Q: What does ML-r2SCAN meta-GGA give for Hf6Ga2N [Fm-3m, No. 225]?
A: The electron-phonon resistivity at 300 K is 199 μΩ cm.

Q: What does ML-GGA-PBEsol give for V64Al31C32Sb [P-6m2, No. 187]?
A: The electron-phonon resistivity at 300 K is 51 μΩ cm.

Q: What does ML-r2SCAN meta-GGA give for CoPtP [P4/nmm, No. 129]?
A: The electron-phonon resistivity at 300 K is 23.8 μΩ cm.

Task: estimate the ML-r2SCAN meta-GGA result for Ti12Al15Cu4Ni2 [Fm-3m, No. 225].
Answer: electron-phonon resistivity at 300 K 98 μΩ cm

Task: estimate the ML-r2SCAN meta-GGA result for ZrTiPd6Au [P42/nnm, No. 134].
Answer: electron-phonon resistivity at 300 K 14.3 μΩ cm

Task: estimate the ML-r2SCAN meta-GGA result for LaCu [Cmcm].
Answer: electron-phonon resistivity at 300 K 53 μΩ cm

Q: What does ML-GGA-PBEsol give for ScTiN2 [R-3m, No. 166]?
A: The electron-phonon resistivity at 300 K is 13.2 μΩ cm.

Task: estimate the ML-PBEsol + SOC result for Y10Al3NiPd [P3m1].
Answer: electron-phonon resistivity at 300 K 209 μΩ cm